Surrogate-model predictions

| Crystal | Theory | Remark | Work of separation [J/m^2] |
|---|---|---|---|
| NiSi(001) with a K(110) overlayer | surrogate r2SCAN+rVV10 | - | 1.19 |
| I4/mmm Pa(101) on P-3m1 SrMg2As2(0001) | surrogate r2SCAN+rVV10 | this method failed a lab check: work of separation | 1.72 |
| Bi4Te3(10-14) with a Cu3Al(100) overlayer | surrogate r2SCAN+rVV10 | this method failed a lab check: work of separation | 1.26 |
| P21/m ZrTe3(001) on I-4 Zr3Te(110) | surrogate r2SCAN+rVV10 | - | 2.51 |
| SnTe(111) with a LaRh2(111) overlayer | surrogate r2SCAN+rVV10 | this method failed a lab check: work of separation | 2.89 |
| Pnma Ca2GeO4(100) on I4/mcm BaTe2(112) | surrogate r2SCAN+rVV10 | - | 1.04 |
| InVO4(001) with an Ag(111) overlayer | surrogate r2SCAN+rVV10 | this method failed a lab check: work of separation | 1.45 |
| CaAl4O7(100) with a Ni(100) overlayer | surrogate r2SCAN+rVV10 | this method failed a lab check: work of separation | 1.09 |
| P4/mbm Hf3Ge2(100) on I4/mmm Ba2ZrS4(001) | surrogate r2SCAN+rVV10 | this method failed a lab check: work of separation | 1.66 |
| P63/mmc NiAs(10-10) on Fm-3m Rb2PtCl6(110) | surrogate r2SCAN+rVV10 | this method failed a lab check: work of separation | 0.3 |
| Ga2AsP(001) [zincblende (100)] with a ZnGeP2(100) overlayer | surrogate r2SCAN+rVV10 | - | 2.66 |
| C2/c Y2SiO5(10-1) on Pnma YF3(010) | surrogate r2SCAN+rVV10 | - | 1.01 |
| B(01-12) with a Sr4As2O(001) overlayer | surrogate r2SCAN+rVV10 | - | 2.01 |
| P63/mmc Ti2GaC(10-10) on P63/mmc BaNiO3(10-10) | surrogate r2SCAN+rVV10 | this method failed a lab check: work of separation | 1.85 |
| Fddd TiGe2(001) on Pmmn Cu3Al(100) | surrogate r2SCAN+rVV10 | - | 2.67 |
| Cu3Au(111)/FeB-structured TiSi(210) | surrogate r2SCAN+rVV10 | this method has passed no lab check, and failed one on pairs that react | 2.83 |
| CaO2(001) with an Ir(111) overlayer | surrogate r2SCAN+rVV10 | this method failed a lab check: work of separation | 2.56 |
| Sn2S3(001) with a ThN(100) overlayer | surrogate r2SCAN+rVV10 | this method failed a lab check: work of separation | 2.55 |
| Pt2B(0001) with a LaRh2(111) overlayer | surrogate r2SCAN+rVV10 | - | 3.31 |
| V(100) with a PrB6(111) overlayer | surrogate r2SCAN+rVV10 | - | 3.46 |
| Fm-3m Cu(111) on P21/m ZrTe3(001) | surrogate r2SCAN+rVV10 | - | 1.23 |
| LaZn(100) with a Hf5Te4(110) overlayer | surrogate r2SCAN+rVV10 | - | 1.49 |
| LiGa(110) with a TaB2(10-12) overlayer | surrogate r2SCAN+rVV10 | - | 2.7 |
| SnS2(0001) with a RuSb2(110) overlayer | surrogate r2SCAN+rVV10 | - | 0.35 |
| Ca(111)/litharge-structured SnO(001) | surrogate r2SCAN+rVV10 | this method failed a lab check: a work of adhesion's change between two substrates | 0.61 |
| Cu2SnTe3(010) with a β-W(110) overlayer | surrogate r2SCAN+rVV10 | - | 2.54 |
| Ni(111)/rock salt-structured SrO(110) | surrogate r2SCAN+rVV10 | this method failed a lab check: a work of adhesion's change between two substrates | 1.68 |
| AuI(001) with an AuSn(10-11) overlayer | surrogate r2SCAN+rVV10 | this method failed a lab check: work of separation | 0.42 |
| Os(0001) with a MoGe2(001) overlayer | surrogate r2SCAN+rVV10 | - | 4.22 |
| Fm-3m HoS(100) on Pm-3m ScPt3(110) | surrogate r2SCAN+rVV10 | - | 2.93 |
| Li(100) with a NdSe(100) overlayer | surrogate r2SCAN+rVV10 | - | 0.83 |
| Be(0001) with a PaN(100) overlayer | surrogate r2SCAN+rVV10 | - | 2.24 |